Estimates for ideal, clean interfaces

| Compound | Method | Remark | W_sep [J/m²] |
|---|---|---|---|
| GaP(110) covered by PtCoO2(01-12) | ML-estimated r2SCAN+rVV10 | this method failed a lab check: work of separation | 1.19 |
| Nb3B4(001) covered by HgPo(110) | ML-estimated r2SCAN+rVV10 | - | 2.77 |
| InSb(110) covered by NiSi2(110) | ML-estimated r2SCAN+rVV10 | this method failed a lab check: work of separation | 0.86 |
| Nb2Se(001) covered by VB2(10-11) | ML-estimated r2SCAN+rVV10 | - | 1.66 |
| Cr(110) covered by LaRh(010) | ML-estimated r2SCAN+rVV10 | - | 2.6 |
| PtIn2(111) covered by Ta(111) | ML-estimated r2SCAN+rVV10 | - | 3.96 |
| P63/mcm Hf5Ge3(10-10) on Cmcm TaB(010) | ML-estimated r2SCAN+rVV10 | - | 4.94 |
| monoclinic Al2O3(100) covered by Nd2O2S(0001) | ML-estimated r2SCAN+rVV10 | - | 0.85 |